Surrogate-model predictions

NiSb(10-10) [P63/mmc] deposited on HfW2(110) [Fd-3m] by ML-r2SCAN+rVV10 => work of separation 3.9 J/m²
Au(100) [Fm-3m] deposited on K3OI(100) [Pm-3m] by ML-r2SCAN+rVV10 (remark: this method failed a lab check: work of separation) => work of separation 1.12 J/m²